Estimated by a model fitted to DFT

Calculations on Pm-3m AuZn(111) on Fm-3m HfB12(111) with ML-r²SCAN+rVV10 yield a work of separation per unit area of 2.6 J m-2.

Calculations on ZrS(001)/Ni3Sn4(100) with ML-r²SCAN+rVV10 yield a work of separation per unit area of 1.6 J m-2.

With ML-r²SCAN+rVV10, we obtain for HfRu(100)/MgS(100) (remark: this method failed a lab check: work of separation) a work of separation per unit area of 1.8 J m-2.

With ML-r²SCAN+rVV10, we obtain for BP(110)/Ar(111) a work of separation per unit area of 0.2 J m-2.

With ML-r²SCAN+rVV10, we obtain for PdCoO2(01-15)/CuGaTe2(110) (remark: this method failed a lab check: work of separation) a work of separation per unit area of 1.5 J m-2.

With ML-r²SCAN+rVV10, we obtain for ScAl3(111)/Tl2PtCl6(111) (remark: this method failed a lab check: work of separation) a work of separation per unit area of 1.3 J m-2.

Calculations on Zr3Si(100)/Cu2ZnSnS4(100) with ML-r²SCAN+rVV10 (remark: this method failed a lab check: work of separation) yield a work of separation per unit area of 3.3 J m-2.

Calculations on Pmmn TaNi3(001) on P-62m TaN(10-10) with ML-r²SCAN+rVV10 yield a work of separation per unit area of 4.4 J m-2.

With ML-r²SCAN+rVV10, we obtain for MnIr(101)/SiC2N4(111) (remark: this method failed a lab check: work of separation) a work of separation per unit area of 1.5 J m-2.

With ML-r²SCAN+rVV10, we obtain for FeAl3Si2(001)/LaS(100) a work of separation per unit area of 1.7 J m-2.

With ML-r²SCAN+rVV10, we obtain for Pt(111)/ZrRh3(110) a work of separation per unit area of 4.3 J m-2.

Calculations on Im-3m Ta(110) on Pm-3m NdCd(100) with ML-r²SCAN+rVV10 yield a work of separation per unit area of 2.9 J m-2.

With ML-r²SCAN+rVV10, we obtain for CaZrO3(100)/LaOF(100) a work of separation per unit area of 1.1 J m-2.

With ML-r²SCAN+rVV10, we obtain for Ni3Se2(11-20)/AlInN2(100) [wurtzite (11-20)] (remark: this method failed a lab check: work of separation) a work of separation per unit area of 2.6 J m-2.

Calculations on MnIr(112)/Ni3P(110) with ML-r²SCAN+rVV10 yield a work of separation per unit area of 3.4 J m-2.

With ML-r²SCAN+rVV10, we obtain for MgAl2O4(100)/Sr2TiO4(001) a work of separation per unit area of 1.8 J m-2.

With ML-r²SCAN+rVV10, we obtain for P6/mmm MgB2(0001) on P63/mmc Be(10-11) a work of separation per unit area of 4.4 J m-2.

Calculations on Y(0001) on an α-cristobalite-structured SiO2(001) substrate with ML-r²SCAN+rVV10 (remark: this method failed a lab check: a work of adhesion's change between two substrates) yield an interface separation energy of 3.2 J m-2.

Calculations on ScNi2(111)/NaBiO3(0001) with ML-r²SCAN+rVV10 (remark: this method failed a lab check: work of separation) yield a work of separation per unit area of 5.2 J m-2.

Calculations on LaRh2(111)/MgSe(100) with ML-r²SCAN+rVV10 (remark: this method failed a lab check: work of separation) yield a work of separation per unit area of 1.4 J m-2.

With ML-r²SCAN+rVV10, we obtain for MoC(11-20)/RbHoS2(10-14) (remark: this method failed a lab check: work of separation) a work of separation per unit area of 1.2 J m-2.

With ML-r²SCAN+rVV10, we obtain for V2O5(001)/Li2S(111) a work of separation per unit area of 0.5 J m-2.

Calculations on CuPd(110) on a BaF2(111) substrate with ML-r²SCAN+rVV10 (remark: this method failed a lab check: a work of adhesion's change between two substrates) yield an interface separation energy of 0.6 J m-2.

With ML-r²SCAN+rVV10, we obtain for AgMg(110) on CeO2(110) (fluorite structure) (remark: this method failed a lab check: a work of adhesion's change between two substrates) an interface separation energy of 1.6 J m-2.